Task: estimate the ML-r2SCAN+rVV10 result for a (0001)-oriented surface of rhombohedral Ca2TeI2 [R-3m, #166].
Answer: ionization potential (IP) 6.3 eV

Q: What does ML-HSE06 + SOC give for the junction between Al0.25Ga0.75P and ZnS0.375Se0.3125Te0.3125 (substrate: GaAs(001)) (remark: this method failed a lab check)?
A: The barrier height for holes going from Al0.25Ga0.75P to ZnS0.375Se0.3125Te0.3125 is 0.1 eV.

Task: estimate the ML-HSE06 hybrid DFT result for a missing fluorine atom in tetragonal CdSnF4 [P4/nmm, #129] (remark: further charges may be stable).
Answer: trap level Et − Ev (−/0) 3.1 eV

Q: What does ML-r2SCAN+rVV10 give for CdH26C22S4N12 [Cm]?
A: The effective mass (holes) is 8 m_e.

Task: estimate the ML-DFT-LDA result for a (3 1 -1)-oriented surface of monoclinic Dy5Cd [C2/m, #12].
Answer: electron work function 3.5 eV

Q: What does ML-HSE06 hybrid DFT give for orthorhombic LiGaAl2O5 [Ima2, #46]?
A: The predicted energy band gap is 5.4 eV.

Q: What does ML-r2SCAN meta-GGA give for the (31-1) surface of Mo5N4 [Cm]?
A: The surface energy σ is 2.3 J/m2.

Task: estimate the ML-HSE06 + SOC result for In0.875Al0.125As/Al0.9375Ga0.0625As0.6875Sb0.3125 on GaSb(001) (remark: this method failed a lab check).
Answer: barrier height for electrons going from In0.875Al0.125As to Al0.9375Ga0.0625As0.6875Sb0.3125 0.8 eV

Task: estimate the ML-r2SCAN meta-GGA result for orthorhombic CoAlB [Cmcm, #63].
Answer: shear modulus G 102 GPa

Q: What does ML-r2SCAN+rVV10 with HSE06 band edges give for monoclinic SrGa4O7(100) on tetragonal HfSiO4(100)?
A: The barrier height for holes going from SrGa4O7 to HfSiO4 is 0.9 eV.

Q: What does ML-r2SCAN+rVV10 give for monoclinic Mg3Cd3S8I4 [C2/m, #12]?
A: The shear modulus G is 15 GPa.

Task: estimate the ML-r2SCAN meta-GGA result for tetragonal LaRh2Ge2 [I4/mmm, #139].
Answer: K0 125 GPa